Machine-learning estimates for materials that may not exist:

Task: estimate the ML-r2SCAN+rVV10 with HSE06 band edges result for a Zr5Si3(0001) contact on CaCN2(01-12) (remark: this method failed a lab check).
Answer: electron injection barrier 1.58 eV